# ML estimates for possibly hypothetical materials (not simulated directly)

With ML-r2SCAN+rVV10, we obtain for Al₂Cd₂Se₅ (C2, #5) a cohesive energy of 3.48 eV/atom.
With ML-r2SCAN, we obtain for ZnCuBi₂Sr₂F₁₄ (C2/c, #15) a cohesive energy of 4.26 eV/atom.
Calculations on Sn₆GeSe₂S₃ (C2/m, #12) with ML-r2SCAN yield a cohesive energy of 3.41 eV/atom.
Calculations on Ag₃Tm₃Sb₄ (I4̄3d, #220) with ML-r2SCAN yield a cohesive energy of 3.76 eV/atom.
Calculations on ordered K₁.₅Rb₀.₅Sn₀.₂₅Ge₀.₇₅F₆ (P1̄, #2) with ML-r2SCAN yield a cohesive energy of 4.15 eV/atom.
With ML-r2SCAN, we obtain for MgCdO2 (P3121) a cohesive energy of 4.07 eV/atom.
With ML-r2SCAN, we obtain for SnC₂S₆ (P2₁/c, #14) a cohesive energy of 4.03 eV/atom.
Calculations on CuGe₈Se₈ (R3m, #160) with ML-r2SCAN+rVV10 yield a cohesive energy of 3.59 eV/atom.